Approximate values from a learned model for materials that may not exist

[ML-r2SCAN+rVV10] amorphous B73Si16Zn7P4 oxide (remark: a learned potential made the glass): Young's modulus E = 34 GPa
[ML-r2SCAN+rVV10] a-CoH (atomic ratio Co:H = 51:49, 1.854 g/cc) (remark: a learned potential made the glass): Young's modulus E = 117 GPa
[ML-r2SCAN+rVV10] a-La–Al–O (24.8 at.% La, 15.2 at.% Al and 60 at.% O) (remark: a learned potential made the glass): Young's modulus E = 88 GPa
[ML-r2SCAN+rVV10] a-BiTeSe (atomic ratio Bi:Te:Se = 24:52:24) (remark: a learned potential made the glass): Young's modulus E = 21 GPa
[ML-r2SCAN+rVV10] a-Sn–Ga–Ca–O (23.1 at.% Sn, 7.3 at.% Ga, 6.2 at.% Ca and 63.4 at.% O) (remark: a learned potential made the glass): Young's modulus E = 116 GPa
[ML-r2SCAN+rVV10] a-WSeS (atomic ratio W:Se:S = 19:10:71) (remark: a learned potential made the glass): Young's modulus E = 20 GPa
[ML-r2SCAN+rVV10] amorphous Mg47B35Si18 oxynitride with 20% N (remark: a learned potential made the glass): Young's modulus E = 100 GPa
[ML-r2SCAN+rVV10] amorphous Ti43Zr36W21 oxide (remark: a learned potential made the glass): Young's modulus E = 98 GPa
[ML-r2SCAN+rVV10] a-La–Si–Ta–Al–O (14.6 at.% La, 8.9 at.% Si, 6.4 at.% Ta, 5.7 at.% Al and 64.3 at.% O) (remark: a learned potential made the glass): Young's modulus E = 84 GPa
[ML-r2SCAN] a-FeSiB (atomic ratio Fe:Si:B = 48:18:34) (remark: a learned potential made the glass; the modulus is about 15% above a fully relaxed glass's): Young's modulus E = 211 GPa
[ML-r2SCAN+rVV10] amorphous La42N46H12 at 2.564 g/cm³ (remark: a learned potential made the glass): Young's modulus E = 91 GPa
[ML-r2SCAN] ZrWPt metallic glass (atomic ratio Zr:W:Pt = 51:41:8) (remark: a learned potential made the glass; the modulus is about 15% above a fully relaxed glass's): Young's modulus E = 106 GPa
[ML-r2SCAN+rVV10] amorphous Al11Sb6Te77S6 (remark: a learned potential made the glass): Young's modulus E = 21 GPa
[ML-r2SCAN+rVV10] a-WSiNH (atomic ratio W:Si:N:H = 29:14:18:39, 2.054 g/cc) (remark: a learned potential made the glass): Young's modulus E = 126 GPa
[ML-r2SCAN+rVV10] amorphous Bi31Ag11Se31Te27 (remark: a learned potential made the glass): Young's modulus E = 26 GPa
[ML-r2SCAN] YNiZrB metallic glass (atomic ratio Y:Ni:Zr:B = 34:34:20:12) (remark: a learned potential made the glass; the modulus is about 15% above a fully relaxed glass's): Young's modulus E = 61 GPa